Surrogate-model predictions for possibly hypothetical materials (not calculations):

We ran ML-HSE06 on Cs2CuF8 (C2/m) and found that its predicted electronic band gap is 2.18 eV.